ML-r2SCAN+rVV10 gives amorphous 68SiO₂-32SrO (mol%) (remark: a learned potential made the glass) a density of 3.12 g/cm³.
ML-r2SCAN predicts that a (310)-oriented surface of AuPd [Pm3̄m, No. 221] has an adsorption energy of H by r2SCAN of -0.48 eV.
ML-r2SCAN+U predicts that CeSbSe₃ [P1̄, No. 2] (remark: without LO-TO splitting) has a highest zone-center phonon of 207 cm-1.
ML-HSE06 predicts that Sc₂OSe [R3̄m, No. 166] has a predicted band gap of 0.00 eV.
ML-r2SCAN predicts that La5Y4Hf2Zr5 [P-6m2] has a predicted band gap of 0.00 eV.
ML-PBEsol predicts that Ru₁₄AlY [Ibam, No. 72] has a resistivity at 300 K of 59 μΩ cm.
ML-r2SCAN gives Ni3GaTe2 [R3m] a resistivity at 300 K of 20.8 μΩ cm.
ML-r2SCAN predicts that Co₂RbAsO₈ [C2/m, No. 12] has a hole mass of 3.5 m_e.
ML-r2SCAN+rVV10 with HSE06 band edges gives the tetragonal Bi₂O₂Se (112)/hexagonal MoTe₂ (0001) interface a valence offset (film less substrate) of -0.07 eV.
ML-r2SCAN+rVV10 gives P-3m1 CaMg2N2(0001) on I-4 Ni3P(110) (remark: this method failed a lab check) a work of separation of 1.84 J/m².
ML-r2SCAN gives a neutral Mg vacancy in MgLi₂Br₄ [Pnma, No. 62] (Mg-rich) a formation energy of 6.47 eV.
ML-r2SCAN predicts that InKSi₂O₆ [C2/c, No. 15] has an electron effective mass of 0.46 m_e.